{"compound": "Y2Ba2O7(1 1 0)", "space_group": "Fd-3m", "method": "ML-r2SCAN+rVV10", "IP [eV]": 3.66}
{"compound": "TiO(SeO4)", "space_group": "C2/c", "system": "(010) surface", "method": "ML-r2SCAN+rVV10", "IP [eV]": 8.49}
{"compound": "Al(H2PO4)3", "space_group": "R3c", "system": "(21-31) surface", "method": "ML-r²SCAN", "IP [eV]": 7.44}
{"compound": "Ho2TeS2(0 1 0)", "space_group": "Immm", "method": "ML-r²SCAN", "remark": "4f levels left out", "IP [eV]": 5.64}
{"compound": "TiNa4TeSe3(1 0 -1)", "space_group": "P2_1", "method": "ML-r2SCAN+rVV10", "IP [eV]": 4.69}
{"compound": "Cu2SrO4(1 1 0)", "space_group": "I4_1/amd", "method": "ML-r²SCAN", "IP [eV]": 5.26}
{"compound": "HgBa2As2(0 1 0)", "space_group": "Cmc2_1", "method": "ML-r2SCAN+rVV10", "IP [eV]": 3.02}
{"compound": "Sn4CaTe5(1 3 1)", "space_group": "C2/m", "method": "ML-r²SCAN", "IP [eV]": 4.38}